Surrogate-model predictions

| compound | symmetry | system | method | result |
|---|---|---|---|---|
| C-type yttrium sesquioxide | - | Cl–Si defect pair (Cl$_{O}$–Si$_{Y}$) | ML-estimated HSE06 | binding energy for (Cl$_{O}$–Si$_{Y}$)$^{2-}$ from Cl$_{O}^{-}$ + Si$_{Y}^{-}$ (positive if bound) 1.78 eV |
| wurtzite beryllium monoxide | #186 | Sb$_{i}$ migration, 5+ charge state | ML-estimated r²SCAN | migration barrier 4.02 eV |